Machine-learning estimates, not calculations

Q: What does ML-estimated r2SCAN+rVV10 give for the tetragonal TaO2(110)/tetragonal ZrGeO4(001) interface (remark: this method failed a lab check: work of separation)?
A: The separation work is 1.23 J m⁻².

Task: estimate the ML-estimated r2SCAN+rVV10 result for the tetragonal IrO2(110)/tetragonal CoGa3(100) interface.
Answer: separation work 2.89 J m⁻²

Q: What does ML-estimated r2SCAN+rVV10 give for Fm-3m Au(100) on Pm-3m Cu3Au(100)?
A: The separation work is 3.25 J m⁻².

Task: estimate the ML-estimated r2SCAN+rVV10 result for the cubic RhSi(100)/hexagonal TaGe2(10-10) interface.
Answer: separation work 2.7 J m⁻²

Task: estimate the ML-estimated r2SCAN+rVV10 result for the tetragonal Ba3TiS5(001)/cubic BaZrO3(100) interface.
Answer: separation work 0.95 J m⁻²

Q: What does ML-estimated r2SCAN+rVV10 give for the cubic SiC2N4(110)/cubic RuSi(110) interface?
A: The separation work is 0.65 J m⁻².

Q: What does ML-estimated r2SCAN+rVV10 give for the cubic ScRh3(100)/hexagonal FeSn(0001) interface?
A: The separation work is 4.37 J m⁻².

Q: What does ML-estimated r2SCAN+rVV10 give for the cubic Ca3BiN(110)/trigonal SiO2(10-11) interface?
A: The separation work is 2.25 J m⁻².

Task: estimate the ML-estimated r2SCAN+rVV10 result for the tetragonal Ti5Si4(001)/cubic LaSb(100) interface.
Answer: separation work 1.82 J m⁻²

Q: What does ML-estimated r2SCAN+rVV10 give for the cubic CdO(100)/rhombohedral BaSnF6(01-12) interface?
A: The separation work is 0.48 J m⁻².

Task: estimate the ML-estimated r2SCAN+rVV10 result for the tetragonal NbPd3(112)/cubic LaPt2(111) interface.
Answer: separation work 3.38 J m⁻²

Q: What does ML-estimated r2SCAN+rVV10 give for the tetragonal Ta2Se(001)/cubic Cu15Si4(100) interface?
A: The separation work is 0.79 J m⁻².

Task: estimate the ML-estimated r2SCAN+rVV10 result for the orthorhombic AlInN2(010) [wurtzite (10-10)]/cubic C(110) interface.
Answer: separation work 2.7 J m⁻²

Q: What does ML-estimated r2SCAN+rVV10 give for the orthorhombic CaZrO3(010)/tetragonal Bi2OS2(001) interface?
A: The separation work is 1.1 J m⁻².

Task: estimate the ML-estimated r2SCAN+rVV10 result for the cubic BaMoO3(100)/cubic ScSe(100) interface.
Answer: separation work 1.78 J m⁻²

Q: What does ML-estimated r2SCAN+rVV10 give for the tetragonal Ba2ZrO4(001)/orthorhombic Ag2SeO4(001) interface?
A: The separation work is 0.83 J m⁻².